Surrogate-model predictions

| crystal | functional | remark | interfacial work of separation [J m⁻²] |
|---|---|---|---|
| Pmmn CuTe(001) on Fd-3m LaRu2(110) | ML-r2SCAN+rVV10 | - | 1.87 |
| Pnma Pt₂Ge₃(100) on top of P6/mmm YB₂(101̄0) | ML-r2SCAN+rVV10 | - | 3.54 |
| Pbcn W₂C(010) on top of P6₃/mmc Li₃As(101̄1) | ML-r2SCAN+rVV10 | this method failed a lab check: work of separation | 2.12 |
| P-3m1 HfTe2(0001) on P-3m1 SiTe2(0001) | ML-r2SCAN+rVV10 | - | 0.36 |
| P3̄m1 BaMg₂As₂(0001) on top of Pm3̄m LaAlO₃(110) | ML-r2SCAN+rVV10 | - | 1.07 |
| Pa3̄ PdSb₂(100) on top of Fm3̄m LaBi(100) | ML-r2SCAN+rVV10 | - | 1.14 |
| Fd3̄m MgCu₂(110) on top of P3₂21 SiO₂(011̄1) | ML-r2SCAN+rVV10 | this method failed a lab check: work of separation | 2.09 |
| P6₃/mmc Ru(101̄1) on top of Pnma BaBr₂(001) | ML-r2SCAN+rVV10 | this method failed a lab check: work of separation | 0.91 |